Learned estimates of DFT results for materials that may not exist

ML-r2SCAN+rVV10 run on non-crystalline BaO–Ga2O3–SnO2–In2O3 (56.8 mol% BaO, 16 mol% Ga2O3, 19.8 mol% SnO2, 7.4 mol% In2O3) (remark: a learned potential made the glass) finished: Young's modulus = 60 GPa
ML-r2SCAN+rVV10 with HSE06 band edges run on monolayer PtS2 on Ru(0001) (remark: this method failed a lab check) finished: electron barrier = 1.26 eV
ML-r2SCAN run on non-crystalline Al0.53Si0.21Zr0.18Hf0.08O0.96N0.52 (remark: a learned potential made the glass) finished: static dielectric constant = 12.5
ML-r2SCAN+rVV10 with HSE06 band edges run on trigonal HfTe2(0001)/orthorhombic Bi2TeO6(111) interface (remark: this method failed a lab check) finished: electron barrier = 0.85 eV
ML-HSE06 with spin–orbit coupling run on GaAs–In0.0625Al0.9375As0.0625P0.9375 heterointerface on Al0.625Ga0.375As(001) (remark: this method failed a lab check) finished: hole barrier from the first layer into the second = 0.84 eV
ML-HSE06 run on U2Co3Ge (P6_3/mmc) finished: estimated band gap = 0.00 eV
ML-r2SCAN run on La3Co4Ge4 (I-43m) finished: shear modulus = 55 GPa
ML-r2SCAN+rVV10 run on film of cubic AgSbF6(110) on cubic PbS(100) (remark: this method failed a lab check) finished: work of separation = 0.53 J/m²
ML-RPBE run on Ag4Te3S8 (01-12) (R-3m) finished: adsorption energy of O by RPBE = 1.57 eV
ML-r2SCAN run on a-Bi66Mo34 (at.%, density 2.982 g/cm³) (remark: a learned potential made the glass) finished: static dielectric constant = 21.2
ML-HSE06 run on Li5Cr3Ni2Sn3F27 (C2/m) finished: electronic permittivity = 2.29
ML-r2SCAN run on Rb3LiPd (P-6m2) finished: phonon-limited resistivity at 300 K = 22.6 μΩ cm